V10GaMo12 (space group C2/m) was studied in ML-r2SCAN, where its abs(P(E$_{F}$)) equals 1.7 %. PdAu$_{6}$Ca$_{2}$ (space group C2/m, No. 12) was studied in ML-r2SCAN, where its −ε$_{1}$/ε$_{2}$ at 633 nm equals 0.56.